# Neural-network predictions for materials that may not exist (not first-principles results)

With ML-r2SCAN with HSE06's shift, we obtain for amorphous Si63Nb22B15 oxynitride with 5% N (remark: a learned potential made the glass; this method failed a lab check) a predicted optical gap E_opt from Tauc extrapolation of 4.48 eV.
Calculations on non-crystalline Si₃₈.₃Mg₄.₇O₈.₆N₄₈.₅ with ML-r2SCAN with HSE06's shift (remark: a learned potential made the glass; this method failed a lab check) yield a predicted optical gap E_opt from Tauc extrapolation of 4.70 eV.
With ML-r2SCAN with HSE06's shift, we obtain for amorphous Ge45Bi28Sc27 oxide (remark: a learned potential made the glass; this method failed a lab check) a predicted optical gap E_opt from Tauc extrapolation of 4.21 eV.
With ML-r2SCAN with HSE06's shift, we obtain for non-crystalline W₁₅.₇Ge₆.₅Zr₅.₉O₇₁.₉ (remark: a learned potential made the glass; this method failed a lab check) a predicted optical gap E_opt from Tauc extrapolation of 4.26 eV.
Calculations on non-crystalline magnesium-silicon-selenium (47 at.% Mg, 13 at.% Si and 40 at.% Se) with ML-r2SCAN with HSE06's shift (remark: a learned potential made the glass; this method failed a lab check) yield a predicted optical gap E_opt from Tauc extrapolation of 2.54 eV.
Calculations on amorphous Bi53Zr27W20 oxide with ML-r2SCAN with HSE06's shift (remark: a learned potential made the glass; this method failed a lab check) yield a predicted optical gap E_opt from Tauc extrapolation of 3.61 eV.
With ML-r2SCAN with HSE06's shift, we obtain for non-crystalline gallium-germanium-tellurium (7 at.% Ga, 16 at.% Ge and 77 at.% Te) (remark: a learned potential made the glass; this method failed a lab check) a predicted optical gap E_opt from Tauc extrapolation of 0.62 eV.
With ML-r2SCAN with HSE06's shift, we obtain for non-crystalline Ti₂₃.₃Al₁₂O₆₄.₇ (remark: a learned potential made the glass; this method failed a lab check) a predicted optical gap E_opt from Tauc extrapolation of 4.11 eV.